SnGeP4 in Pbam, at 300 K
functional: ML-r²SCAN
κ_L (isotopically pure): 13.4 W m⁻¹ K⁻¹

MoZn(PO₄)₂F₂ in P-1, temp. 300 K
functional: ML-r2SCAN+U
κ_L (isotopically pure): 2.87 W m⁻¹ K⁻¹

Al₂SeS₂ in I4₁md, temp. 300 K
functional: ML-r²SCAN
κ_L (isotopically pure): 5.3 W m⁻¹ K⁻¹

Si₂Se₃ in Aea2, temperature: 300
functional: ML-r2SCAN+rVV10
isotope-pure κ_ph at T = 300 K, averaged over directions (BTE, r2SCAN): 1.96 W m⁻¹ K⁻¹

TaS₃ in P-1, temp. 300 K
functional: ML-r2SCAN+rVV10
κ_L (isotopically pure): 10.3 W m⁻¹ K⁻¹

SnAl(BiO4)F2 in P21/c, at 300 K
functional: ML-r2SCAN+U
κ_L (isotopically pure): 4.0 W m⁻¹ K⁻¹

Ca2HfPbO7 in C2, at 300 K
functional: ML-r²SCAN
κ_L (isotopically pure): 3.21 W m⁻¹ K⁻¹

PdCdF4 in I4/mcm, at 300 K
functional: ML-r2SCAN+U
κ_L (isotopically pure): 4.0 W m⁻¹ K⁻¹